Estimates for ideal, clean interfaces

P-62m TaN (10-10) on an I4/mcm Zr2Si (211) substrate | estimated r2SCAN+rVV10 | interface separation energy: 4.29 J/m²
Pm-3m YPt3 (111) on a Fm-3m BaTe (100) substrate | estimated r2SCAN+rVV10 (remark: this method failed a lab check: work of separation) | interface separation energy: 1.29 J/m²
P4/mmm TaRu(101) on P6/mmm TaB2(10-11) | estimated r2SCAN+rVV10 | interface separation energy: 3.88 J/m²
P63/mmc Nb2AlC (0001) on a P6/mmm ZrB2 (10-11) substrate | estimated r2SCAN+rVV10 | interface separation energy: 4.43 J/m²